Surrogate-model predictions

Task: estimate the ML-estimated r2SCAN+rVV10 result for HoRh (100) on LiPb (011̄2).
Answer: work of separation 2.3 J/m^2

Task: estimate the ML-estimated r2SCAN+rVV10 result for LaMg₂ (100) on AuZn (110).
Answer: work of separation 2.46 J/m^2

Q: What does ML-estimated r2SCAN+rVV10 give for GaP (100) on AgAuF₄ (100)?
A: The work of separation is 2.7 J/m^2.

Task: estimate the ML-estimated r2SCAN+rVV10 result for Nb₃Au (100) on Ti₃AlC₂ (0001).
Answer: work of separation 4.35 J/m^2

Task: estimate the ML-estimated r2SCAN+rVV10 result for TiTc (100) on PdSb₂ (111).
Answer: work of separation 3.28 J/m^2

Task: estimate the ML-estimated r2SCAN+rVV10 result for FeNi₃ (111) on NdZn (100).
Answer: work of separation 3.26 J/m^2

Q: What does ML-estimated r2SCAN+rVV10 give for Mg₃Sb₂ (101̄1) on Ag₄SiO₄ (111)?
A: The work of separation is 1.53 J/m^2.

Q: What does ML-estimated r2SCAN+rVV10 give for Ag₂O₃ (010) on ZnWO₄ (110)?
A: The work of separation is 1.65 J/m^2.

Task: estimate the ML-estimated r2SCAN+rVV10 result for MgPd (111) on HoTl (111).
Answer: work of separation 2.62 J/m^2

Task: estimate the ML-estimated r2SCAN+rVV10 result for Ru (101̄0) on Cd (101̄0).
Answer: work of separation 3.18 J/m^2

Q: What does ML-estimated r2SCAN+rVV10 give for PdTe (101̄0) on Co₃O₄ (100) (remark: this method failed a lab check: work of separation)?
A: The work of separation is 1.71 J/m^2.

Task: estimate the ML-estimated r2SCAN+rVV10 result for Pm-3m HfRu(110) on P-3m1 SrMg2Sb2(0001) (remark: this method failed a lab check: work of separation).
Answer: work of separation 1.7 J/m^2

Task: estimate the ML-estimated r2SCAN+rVV10 result for BaGeF₆ (011̄2) on TiO₂ (100) [P4₂/mnm].
Answer: work of separation 0.65 J/m^2

Q: What does ML-estimated r2SCAN+rVV10 give for Hf₃Al₃C₅ (0001) on RbAu (110) (remark: this method failed a lab check: work of separation)?
A: The work of separation is 1.52 J/m^2.

Q: What does ML-estimated r2SCAN+rVV10 give for PdAs₂ (111) on TaB₂ (101̄1)?
A: The work of separation is 2.16 J/m^2.

Task: estimate the ML-estimated r2SCAN+rVV10 result for Pm-3n V3Ge(110) on R-3m Y2C(0001).
Answer: work of separation 2.65 J/m^2

Task: estimate the ML-estimated r2SCAN+rVV10 result for a film of Li (110) on Pd-terminated PdCoO₂ (0001) (remark: this method has passed no lab check, and failed one on pairs that react).
Answer: work of separation 3.11 J/m^2

Q: What does ML-estimated r2SCAN+rVV10 give for As₂S₃ (010) on InS (010)?
A: The work of separation is 0.23 J/m^2.

Q: What does ML-estimated r2SCAN+rVV10 give for Cu (100) on RbLaSe₂ (0001) (remark: this method failed a lab check: work of separation)?
A: The work of separation is 0.35 J/m^2.

Q: What does ML-estimated r2SCAN+rVV10 give for Rb₂HgO₂ (110) on cubic GeTe (100)?
A: The work of separation is 0.45 J/m^2.

Task: estimate the ML-estimated r2SCAN+rVV10 result for CuAl (112̄) on BaAg₂ (112).
Answer: work of separation 1.85 J/m^2

Task: estimate the ML-estimated r2SCAN+rVV10 result for Fm-3m Ag(110) on I4/mcm Ni2B(110).
Answer: work of separation 2.58 J/m^2

Q: What does ML-estimated r2SCAN+rVV10 give for Fd-3m TiW(111) [bcc (111)] on Cmcm YSi(010)?
A: The work of separation is 3.26 J/m^2.

Q: What does ML-estimated r2SCAN+rVV10 give for Co₂FeAl (110) on BiFeO₃ (112̄0) (remark: this method failed a lab check: work of separation)?
A: The work of separation is 1.84 J/m^2.

Task: estimate the ML-estimated r2SCAN+rVV10 result for wurtzite CuI (112̄0) on KI (100).
Answer: work of separation 0.21 J/m^2

Task: estimate the ML-estimated r2SCAN+rVV10 result for P4/mmm MnGa(001) on P21/c Ca3WO6(010) (remark: this method failed a lab check: work of separation).
Answer: work of separation 1.84 J/m^2

Task: estimate the ML-estimated r2SCAN+rVV10 result for V₃Sn (100) on Nb₅Si₃ (100).
Answer: work of separation 4.25 J/m^2

Task: estimate the ML-estimated r2SCAN+rVV10 result for SrHg (100) on Cu₃NbS₄ (100) (remark: this method failed a lab check: work of separation).
Answer: work of separation 1.83 J/m^2

Q: What does ML-estimated r2SCAN+rVV10 give for RbYS₂ (0001) on K₂PtS₂ (011)?
A: The work of separation is 0.42 J/m^2.

Q: What does ML-estimated r2SCAN+rVV10 give for HfTe₂ (0001) on MgTe₂O₅ (001) (remark: this method failed a lab check: work of separation)?
A: The work of separation is 0.24 J/m^2.

Q: What does ML-estimated r2SCAN+rVV10 give for Fd-3m Bi2Ru2O7(110) on I4/mmm SrO2(001) (remark: this method failed a lab check: work of separation)?
A: The work of separation is 1.55 J/m^2.

Q: What does ML-estimated r2SCAN+rVV10 give for Fm-3m LaH2(110) on R-3m NaInSe2(01-12) (remark: this method failed a lab check: work of separation)?
A: The work of separation is 1.81 J/m^2.